* MgGeN2 in I-42d, Mg and Ge on each other's sites, charge: 0: ML-DFT-r2SCAN swap energy ΔE_swap for two nearby atoms 2.5 eV
* Zn4Ir4Ho3 in I-43m, cubic: ML-DFT-r2SCAN shear modulus 41 GPa
* La4Pt2I in R-3m: ML-DFT-HSE06 estimated band gap 0.0 eV
* LiC3H10As2O7N·H2O in P-1: ML-r2SCAN+rVV10 bulk elastic modulus 26 GPa
* Mo3Sc2Si4 (010) in P21/c, monoclinic: ML-DFT-r2SCAN surface energy σ 2.2 J m⁻²
* Al2CdSeS3 in P1, triclinic: ML-DFT-HSE06 electronic dielectric constant 4.8
* AlRh2 (110) in I4/mmm, tetragonal: ML-RPBE workfunction 4.6 eV
* Ag2Sc2MgTb2S8 in I41md, tetragonal: ML-DFT-r2SCAN ε∞ (r2SCAN) 7.0
* P63/mcm Zr5Ge3(0001) on I41/amd HfSiO4(100): ML-r2SCAN+rVV10 with HSE06 band edges (remark: this method failed a lab check) electron barrier height 1.8 eV
* WIrO4Cl in C2/m, monoclinic: ML-DFT-r2SCAN electron effective mass 1.8 m_0
* HfSc15P32 in Cm, monoclinic: ML-DFT-r2SCAN enthalpy of formation -1.0 eV per atom
* CrCoO2 in R-3m, rhombohedral: ML-DFT-r2SCAN estimated band gap 0.6 eV
* Hf3Zr4VSb8Os4Pd4 in C2: ML-GW (G0W0@r2SCAN) estimated band gap 0.7 eV
* PuNa2K2O4 in C2/m, monoclinic: ML-DFT-r2SCAN hole effective mass 20 m_0
* Al2O3 with a Ta3Ru metal gate: ML-DFT-r2SCAN (remark: a learned potential made the glass) unrelaxed Wad 2.9 J m⁻²
* Mn2AsO4 in P4122, neutral O vacancy, O-rich: ML-DFT-r2SCAN E_form 3.3 eV